Machine-learning estimates, not calculations

alpha-Al2O3 [R-3c], nearest-neighbor pair of a phosphorus atom occupying an aluminum site and chlorine in place of one oxygen atom by surrogate HSE06 -> energy lowering upon pairing, Cl_O(+1) + P_Al(0) → Cl_O–P_Al(+1) 0.77 eV
baddeleyite (ZrO2), Cl_O substitution paired with substitutional selenium on the oxygen sublattice by ML-predicted HSE06 -> binding energy of the pair in charge state +5 0.1 eV